About these data: all values are estimated by a machine-learned model of the named method and are neither calculated nor measured. Some random noise has been added.

Applied to the Mo(110)/Sc2O3(110) interface after the addition of 8.8e14 carbon atoms per square centimetre (remark: not checked against measurements), ML-estimated r2SCAN meta-GGA gives the relaxed work of adhesion as 0.80 J m⁻².
Next is Al-terminated Nb2AlC(0001) covered first with hydrogen at 1.86 monolayer coverage and then with Bi(0001) (remark: not checked against measurements), where ML-estimated r2SCAN meta-GGA puts the interfacial work of separation at about 0.35 J m⁻².
At the ML-estimated r2SCAN+rVV10 level, the relaxed interfacial work of separation for the Rh(001)/O-terminated PdCoO2(0001) interface after the addition of 1.00 ML of titanium (remark: this method has passed no lab check, and failed one on pairs that react) is about 6.7 J m⁻².
The ML-estimated r2SCAN+rVV10 data give the separation energy per unit area (after relaxation, impurity kept on the side that minimizes the energy) for the CoAl(110)-on-Hf-terminated HfB2(0001) interface carrying 9.4 boron atoms per square nanometre (remark: this method has passed no lab check, and failed one on pairs that react) as 4.4 J m⁻².
Applied to the interface between Sn(100) and Mo-terminated Mo2B(001) containing carbon at a dose of 2.7e14 cm^-2 (remark: not checked against measurements), ML-estimated r2SCAN meta-GGA gives the relaxed film-substrate work of separation as 1.9 J m⁻².
In this work, the relaxed work of separation for the NiAl(110)-on-VSi-terminated V3Si(001) interface carrying 9.9e14 fluorine atoms per square centimetre (remark: not checked against measurements) at the ML-estimated r2SCAN meta-GGA level is 0.27 J m⁻².
In this work, the work of separation (relaxed, with the impurity staying on whichever surface gives the lower energy) for Mg(0001) in contact with LiF(110) across an interface containing 2.6 atoms/nm² of silicon (remark: not checked against measurements) at the ML-estimated r2SCAN meta-GGA level is 0.7 J m⁻².
Here the relaxed work of adhesion for SnO2(110) covered first with 10.9 boron atoms per square nanometre and then with Ru(0001) (remark: not checked against measurements) is given by ML-estimated r2SCAN meta-GGA as 2.0 J m⁻².
The entry for a film of Li(110) on TaN-terminated Ta2N(-12-11) with nitrogen impurities at 5.9e14 cm⁻² at the interface (remark: not checked against measurements) records the ML-estimated r2SCAN meta-GGA relaxed work of separation (cost per unit area of detaching the film, with the impurity on the more favourable face) as about 1.8 J m⁻².
If you need the impurity-modified work of separation for the Tl(0001)/W2C(101) interface with boron at 12.5 atoms per nm² (remark: not checked against measurements), ML-estimated r2SCAN meta-GGA gives 0.5 J m⁻².
System: the interface between Pt(001) and IrO2(110) containing an amount of boron equivalent to 3/4 ML (remark: this method has passed no lab check, and failed one on pairs that react); functional: ML-estimated r2SCAN+rVV10; work of separation (relaxed, with the impurity staying on whichever surface gives the lower energy): 3.11 J m⁻².
The predicted relaxed work of separation (impurity left on the energetically preferred surface) for a layer of AgMg(110) on a substrate of N-terminated Ta2N(11-21) with 6.9 atoms of sulfur per square nanometre sandwiched between them (remark: this method has passed no lab check, and failed one on pairs that react), using ML-estimated r2SCAN+rVV10, is 1.5 J m⁻².
Result for Bi(0001) on MgB-terminated MgB2(10-14) with manganese at an areal density of 7.8 nm^-2 where the two meet (remark: this method has passed no lab check, and failed one on pairs that react), ML-estimated r2SCAN+rVV10 level, relaxed separation work: 1.7 J m⁻².
The value we adopt for the ML-estimated r2SCAN meta-GGA relaxed work of adhesion of Cu(001) bonded to corundum-structured Al2O3(11-20) with 4.2 atoms/nm² of fluorine in between (remark: not checked against measurements) is about 1.6 J m⁻².
